Estimates from a network trained on simulations (not calculations):

According to ML-r²SCAN+rVV10, Fm-3m Al(111) on P63/mcm Mn5Ge3(0001), fit 2 has a ΔΦ (film relative to the substrate) of 0.4 eV.
According to ML-r²SCAN+rVV10, TaAs(001) [I4₁md]/FePd(101) [P4/mmm] has a ΔΦ (film relative to the substrate) of -0.3 eV.